Estimated by a model fitted to DFT

Crystal & Theory & Remark & Work of separation [J m⁻²] \\
\hline
Cu$_{3}$Al(021) deposited on PbClF(001) & ML-estimated r2SCAN+rVV10 & this method failed a lab check: work of separation & 0.46 \\
InSb(111)A deposited on Na$_{2}$PtO$_{2}$(010) & ML-estimated r2SCAN+rVV10 & - & 0.72 \\
Zn(0001) deposited on RbLuO$_{2}$(0001) & ML-estimated r2SCAN+rVV10 & this method failed a lab check: work of separation & 0.4 \\
AgScO$_{2}$(11$\bar{2}$0) deposited on BaCO$_{3}$(100) & ML-estimated r2SCAN+rVV10 & - & 0.88 \\
VTc(110) deposited on Ti$_{5}$Si$_{3}$(10$\bar{1}$0) & ML-estimated r2SCAN+rVV10 & - & 5.48 \\
ZrSi$_{2}$(021) deposited on TlCl(110) & ML-estimated r2SCAN+rVV10 & this method failed a lab check: work of separation & 0.54 \\
YMg(110) deposited on Pt(111) & ML-estimated r2SCAN+rVV10 & - & 4.46 \\
TiGa$_{3}$(001) deposited on Mo(110) & ML-estimated r2SCAN+rVV10 & - & 4.76 \\